Within ML-r2SCAN, a (105)-oriented surface of Fe2BaGe2 in I4/mmm is found to have a vacuum work function of 3.1 eV.
Within ML-r2SCAN+rVV10, a film of Al3Sc(111) on WSi2(110) (remark: this method failed a lab check) is found to have a work of separation of 3.0 J m-2.
Within ML-r2SCAN+rVV10, HgCdTe2(001) [zincblende (100)]/MgF2(110) (remark: this method failed a lab check) is found to have a work of separation of 0.3 J m-2.
Ru6ZnP4 in P-6m2 was studied in ML-r2SCAN, where its shear modulus equals 95 GPa.
Within ML-r2SCAN+rVV10 with HSE06 band edges, XeIF7(112) with a RhSi(110) overlayer (remark: this method failed a lab check) is found to have an n-SBH of 1.3 eV.
Within ML-HSE06, the (100) surface of Rb2Sn2O3 in I213 (from the bulk band edges) is found to have an ionisation energy of 3.1 eV.
C in an interstitial position in ordered ZnTe0.75Se0.25 in P-43m (at the defect's most favorable μ limit) was studied in ML-r2SCAN+rVV10 with HSE06 band edges (remark: further charges may be stable), where its formation energy (EF = Eg/2) equals 4.8 eV.
RuFeTe2 (2L) was studied in ML-r2SCAN+rVV10 (remark: this method failed a lab check), where its work of separation equals 0.36 J m-2.
PbF2(110)/MgB7(010) was studied in ML-r2SCAN+rVV10 (remark: this method failed a lab check), where its work of separation equals 2.0 J m-2.
amorphous Si41Mo30B15Ge14 oxide was studied in ML-r2SCAN with HSE06's shift (remark: a learned potential made the glass; this method failed a lab check), where its estimated Tauc gap energy ET equals 4.4 eV.
A (10-12)-oriented surface of ZrPd2Sb in P6_3/mmc was studied in ML-r2SCAN, where its S adsorption energy (r2SCAN) equals -2.2 eV.
Within ML-r2SCAN, V2Lu3La3Sr2O16 in P1 is found to have a total (electronic + ionic) dielectric constant of 31.